Surrogate-model predictions

ML-HSE06 run on 4H-SiC (space group P63mc), Mg on Si's site next to vanadium (V, which isn't a vacancy) on C's site (remark: shallow levels aren't counted) finished: (0/+) donor level above the valence band = 0.76 eV